Calculated results with some random noise added

At the approximate HSE06 level, a carbon substitutional on oxygen in o-hafnium oxide (Pca2$_1$) (remark: the host may rearrange around C_O(+4)) shows a (4+/3+) transition level above the valence band of 2.67 eV.